Machine-learning estimates, not calculations

ML-estimated r2SCAN+rVV10 run on Be(0001) on HfO2(001) (tetragonal zirconia structure) (remark: this method failed a lab check: a work of adhesion's change between two substrates) finished: W_sep = 0.86 J m⁻²
ML-estimated r2SCAN+rVV10 run on BaZrO3(100) [Pm-3m] deposited on SiC(110) [F-43m] finished: W_sep = 2.5 J m⁻²
ML-estimated r2SCAN+rVV10 run on Co2MnSn(100) [Fm-3m] deposited on MgAu(100) [Pm-3m] finished: W_sep = 2.98 J m⁻²
ML-estimated r2SCAN+rVV10 run on Pt2Ge(10-11) [P-62m] deposited on YPt3(110) [Pm-3m] finished: W_sep = 3.47 J m⁻²
ML-estimated r2SCAN+rVV10 run on IrGe(101) [Pnma] deposited on LuS(100) [Fm-3m] finished: W_sep = 2.28 J m⁻²
ML-estimated r2SCAN+rVV10 run on Ag3Sn(100) [Pmmn] deposited on Ru2Si(001) [Pnma] finished: W_sep = 2.45 J m⁻²
ML-estimated r2SCAN+rVV10 run on Pd(001)/CaWO4(001) (remark: this method failed a lab check: a work of adhesion's change between two substrates) finished: W_sep = 0.75 J m⁻²
ML-estimated r2SCAN+rVV10 run on NbC(100) [Fm-3m] deposited on PrOBr(001) [P4/nmm] (remark: this method failed a lab check: work of separation) finished: W_sep = 0.38 J m⁻²